# Approximate values from a learned model for possibly hypothetical materials (not simulated directly)

ML-r2SCAN+rVV10, without spin-orbit coupling, over all directions gives monoclinic Zn2GaOF5 in P2_1 a mean electron mass of 0.41 m_e.
ML-r2SCAN, quasi-harmonic to first order predicts that cubic FeCo10B3 in Fm-3m has a mean linear thermal expansion at 300 K by r2SCAN of 10.8 10⁻⁶/K.
ML-r2SCAN+rVV10 gives AgNbI6 in bilayer form (remark: this method failed a lab check) a work of separation of 0.244 J/m².
ML-r²SCAN predicts that the (102) surface of Sr6Ga3Si4Ge3 in P212121 has a work function of 3.24 eV.
ML-r2SCAN+rVV10 with HSE06 band edges predicts that cubic YSe(100) on monoclinic ZnV2O6(201) (remark: this method failed a lab check) has an electron barrier of 0.45 eV.
ML-r2SCAN+rVV10 predicts that tetragonal Li2ZrAg2RuCl12(114) in I-4 has a surface energy of 0.28 J/m2.
ML-r2SCAN with HSE06 band edges gives F on O's site in Ba3CdO4 in Cmmm (in the growth that favours it most) (remark: further charges may be stable) a formation energy with Fermi level in mid gap of -0.49 eV.
ML-r2SCAN+U and HSE06 predicts that orthorhombic MnTi2O6 in Fddd has a static permittivity of 47.6.
ML-r2SCAN+rVV10 predicts that trigonal NaBaYCl6 in P-31c has a shear modulus of 8.4 GPa.
ML-r²SCAN gives ZrC on CdTe(001) an interface energy of 0.62 J/m².
ML-r2SCAN with HSE06 band edges gives CaAl2 on AlP(001) (remark: this method failed a lab check) an electron barrier of 0.36 eV.
ML-r2SCAN+rVV10 gives a neutral phosphorus vacancy in cubic La4P3 in I-43d (P-rich) a defect formation energy of 4.33 eV.
ML-r2SCAN+U gives monoclinic Cs2PuO2Cl4 in C2/m a hole mass of 6.0 m_e.
ML-r2SCAN with HSE06 band edges predicts that a barium-on-zinc antisite in tetragonal Ba5Yb8Zn4O21 in I4/m (remark: further charges may be stable) has a transition level above valence band (+1/0) of 0.91 eV.
ML-r²SCAN gives orthorhombic AgAlMgO4 in Imma a shear modulus of 67 GPa.
ML-r2SCAN+rVV10 predicts that monoclinic TiSn(PO4)2 in P2_1/m (remark: without LO-TO splitting) has a top optical phonon of 1223 cm-1.
ML-r2SCAN+U gives orthorhombic Al2WO6 in Pbcn a predicted band gap of 3.15 eV.
ML-r2SCAN with HSE06's shift predicts that amorphous Ge51Te28Si17La4 oxide (remark: a learned potential made the glass; this method failed a lab check) has a predicted Tauc gap of 4.29 eV.
ML-r²SCAN gives a neutral N vacancy in Hf2ScN3 in P63/mmc (N-rich) a defect formation energy of 4.09 eV.
ML-r²SCAN gives an isolated Ru solute atom in cubic Mn in Im-3m a heat of solution from its element of -0.46 eV.
ML-r²SCAN predicts that tetragonal MnFe3Zn4(001) in P4/mmm has a surface energy of 1.63 J/m2.
ML-r2SCAN+rVV10 with HSE06 band edges gives tetragonal RbN3(100) covered by cubic Ge(111) a valence offset (film less substrate) of 3.21 eV.
ML-r2SCAN+rVV10 predicts that the rhombohedral YOF(0001)/tetragonal Cu2S(101) interface (remark: this method failed a lab check) has a work of separation of 0.38 J/m².
ML-r²SCAN predicts that phosphorus in hexagonal close-packed cobalt at 550 K has a free energy of segregation to grain boundaries of -0.80 eV.
ML-r²SCAN predicts that monoclinic Mg5Cu14SiNi6Pd10 in Pm has a predicted band gap of 0.00 eV.
ML-r2SCAN+rVV10 with HSE06 band edges predicts that tetragonal ScVO4(101) covered by rhombohedral BaTiO3(11-20) has a valence offset (film less substrate) of 0.60 eV.
ML-HSE06 predicts that Cl vacancy in Cs2PtCl6 in Fm-3m (remark: further charges may be stable) has a transition level above valence band (+1/0) of 1.08 eV.
ML-r²SCAN gives rhombohedral Mg2RhGe(11-20) in R3m a work function of 4.12 eV.
ML-r²SCAN gives monoclinic RaLa2ZnS5 in P2_1/m a mean electron mass of 0.65 m_e.
ML-r²SCAN predicts that crystalline LuPd/a-HfO2, with 7 interfacial O atoms per nm² (remark: a learned potential made the glass; this method failed a lab check) has an effective work function of 3.82 eV.
ML-r2SCAN+rVV10 predicts that the Ce(001)/MgF2(110) interface (remark: this method failed a lab check) has a work of separation of 0.84 J/m².
ML-RPBE predicts that trigonal C2Co3Ga(10-12) in P-3m1 has an adsorption energy of O by RPBE of 0.05 eV.